Hg2O3Sr [Immm]
functional: ML-r2SCAN meta-GGA
hydrostatic bulk modulus: 74 GPa

Sc2MoPt [P4/mmm]
functional: ML-r2SCAN meta-GGA
hydrostatic bulk modulus: 135 GPa

Ni6TaZn [P-6m2]
functional: ML-r2SCAN meta-GGA
hydrostatic bulk modulus: 221 GPa

GeRh2Te2 [P63/mmc]
functional: ML-r2SCAN+rVV10
hydrostatic bulk modulus: 62 GPa

FeNbSe4 [C2/m]
functional: ML-r2SCAN+rVV10
hydrostatic bulk modulus: 29 GPa

V6ZrB [Pm-3]
functional: ML-r2SCAN meta-GGA
hydrostatic bulk modulus: 163 GPa

LaNi4Al2 [I4/mmm]
functional: ML-r2SCAN meta-GGA
hydrostatic bulk modulus: 131 GPa

Hf2MoPd [Fm-3m]
functional: ML-r2SCAN meta-GGA
hydrostatic bulk modulus: 174 GPa

C6H12F4OS [P-1]
functional: ML-r2SCAN+rVV10
hydrostatic bulk modulus: 11 GPa

Ge2LaNi2Ti [P-3m1]
functional: ML-r2SCAN meta-GGA
hydrostatic bulk modulus: 119 GPa

Ca2RuAl3 [P63/mmc]
functional: ML-r2SCAN meta-GGA
hydrostatic bulk modulus: 76 GPa

Hf9Mn3PtS24Ti3 [P1]
functional: ML-r2SCAN meta-GGA
hydrostatic bulk modulus: 63 GPa

MgNi5Sc4 [P4/mmm]
functional: ML-r2SCAN meta-GGA
hydrostatic bulk modulus: 110 GPa

Sc2HfO5 [C2/c]
functional: ML-r2SCAN meta-GGA
hydrostatic bulk modulus: 176 GPa

Sr3Sc4Nb10In3Ag3C10 [I-4m2]
functional: ML-r2SCAN meta-GGA
hydrostatic bulk modulus: 105 GPa

NaCu3RhS8 [Pm]
functional: ML-r2SCAN meta-GGA
hydrostatic bulk modulus: 58 GPa

Au2RhY3 [Cmmm]
functional: ML-r2SCAN meta-GGA
hydrostatic bulk modulus: 100 GPa

BiCaNi4Pd5Zn [P4/mmm]
functional: ML-r2SCAN meta-GGA
hydrostatic bulk modulus: 131 GPa

V2PdSi6 [C222]
functional: ML-r2SCAN meta-GGA
hydrostatic bulk modulus: 174 GPa

Ca2Fe2SiSn [P4mm]
functional: ML-r2SCAN meta-GGA
hydrostatic bulk modulus: 57 GPa

MgNiZr4 [P4/mcc]
functional: ML-r2SCAN meta-GGA
hydrostatic bulk modulus: 92 GPa

O2Sb3Zr7 [Cmmm]
functional: ML-r2SCAN meta-GGA
hydrostatic bulk modulus: 127 GPa

Sr2Pd3Cd4Ga [P-4m2]
functional: ML-r2SCAN meta-GGA
hydrostatic bulk modulus: 63 GPa

SrMg2Pd2Sn2 [R-3m]
functional: ML-r2SCAN meta-GGA
hydrostatic bulk modulus: 61 GPa

Ni3O16Rh8Zn [P42/m]
functional: ML-r2SCAN+U
hydrostatic bulk modulus: 202 GPa

Al4Co3I8O32Zn [P1]
functional: ML-r2SCAN+U
hydrostatic bulk modulus: 51 GPa

Au2SbSr2 [Immm]
functional: ML-r2SCAN+rVV10
hydrostatic bulk modulus: 54 GPa

Al2Ca8Pt [C2/m]
functional: ML-r2SCAN meta-GGA
hydrostatic bulk modulus: 29 GPa

Dy2ReTc2 [Pnma]
functional: ML-r2SCAN meta-GGA
hydrostatic bulk modulus: 144 GPa

CaZrSe3 (calcium zirconium selenide) [Pnma]
functional: ML-r2SCAN meta-GGA
hydrostatic bulk modulus: 54 GPa

SrYAgTe3 [P21/m]
functional: ML-r2SCAN+rVV10
hydrostatic bulk modulus: 38 GPa

AcBH3NaO10P2 [C2/c]
functional: ML-r2SCAN meta-GGA
hydrostatic bulk modulus: 66 GPa